# Neural-network predictions for possibly hypothetical materials (not calculations)

| Compound | Symmetry | Method | Result |
|---|---|---|---|
| Ag₁₆Mo₁₆Pd₃Pt | No. 123 | ML-r²SCAN | g(E_F) 0.473 per eV per atom |
| La₃MoO₇ | No. 31 | ML-r2SCAN+U shifted to the HSE06 gap | η_max of an ideal 0.5 μm thick solar cell (direct transitions only) 13.3 % |
| CaLa₄O₈ | No. 88 | ML-r2SCAN+U | cell volume per atom 16.4 Å³/atom |
| ordered Cs₂Rb₀.₅K₀.₅As | No. 187 | ML-r2SCAN+rVV10 shifted to the HSE06 gap | absorption threshold for vertical transitions at α = 1 μm⁻¹ 0.83 eV |